Machine-learning estimates, not calculations

baddeleyite-type HfO2, single H interstitial as a nearest neighbour of substitutional As on the Hf site by ML-HSE06 => reaction energy gain for As_Hf(-1) + H_i(-1) → As_Hf–H_i(-2) 0.63 eV